Estimated by a model fitted to DFT

Crystal  Functional  Work of interfacial separation [J m⁻²]
tetragonal MoO2(100) grown on cubic TiIr3(100)  estimated r2SCAN+rVV10  3.4
trigonal HfS2(0001) grown on rhombohedral Te4O9(0001)  estimated r2SCAN+rVV10  0.3
cubic Rb2S(110) grown on β-YSF(10-10)  estimated r2SCAN+rVV10  0.7
cubic ScPtSb(110) grown on orthorhombic Sr2Nb2O7(010)  estimated r2SCAN+rVV10  0.8